intermetallic YIn2AgIr2 (space group Cm, #8)
functional: ML-DFT-r2SCAN
N(EF) with SOC: 0.451 per eV per atom

intermetallic TaNi3Zn2 (space group P4/mmm, #123)
functional: ML-DFT-r2SCAN
N(EF) with SOC: 0.516 per eV per atom